All results below come from a machine-learned surrogate that estimates what the named method would give; none is a calculation or measurement. Some random noise has been added.

The short answer is that the ML-predicted r2SCAN segregation energy per dopant atom for the Mn interstitial at the interface of RhGe (MnP type) on Ge(001) (remark: an idealized interface) is -3.0 eV.
The ML-predicted r2SCAN interfacial dopant segregation energy for one Te atom in place of a host Si atom at the junction of Er2Pt and Si(001) (remark: an idealized interface) is -2.75 eV.
In this work, the interface segregation energy (lowest-energy interface site minus semiconductor bulk site) for one Sc atom in an interstitial position at the boundary between Si(001) and a film of Ti (hcp) (remark: an idealized interface) at the ML-predicted r2SCAN level is about -3.1 eV.
The short answer is that the ML-predicted r2SCAN interface segregation energy (lowest-energy interface site minus semiconductor bulk site) for N occupying one Ge site at the interface that Ge(111) forms with Mo3Si (A15) (remark: an idealized interface) is -3.11 eV.
Note that the ML-predicted r2SCAN interfacial dopant segregation energy for interstitial Fe at an interface site in the Na/Si(110) stack (remark: an idealized interface) is -1.76 eV.
ML-predicted r2SCAN puts the best-site segregation energy (interface minus semiconductor interior) for Al on a host lattice site sitting between the ErZn12 (relaxed from COD 1524775) film and the SiGe(110) surface (remark: an idealized interface) at -0.80 eV.
